Values estimated by a neural network for possibly hypothetical materials:

Calculations on trigonal La$_{2}$CoScO$_{6}$ (space group P$\bar{3}$1m, #162) with ML-r2SCAN+U and HSE06 yield an ε$_{s}$ of 25.3. Calculations on a (0 0 1)-oriented Ruddlesden–Popper Ba$_{3}$Sn$_{2}$O$_{7}$ surface with ML-r²SCAN yield an ionization potential (IP) of 3.94 eV.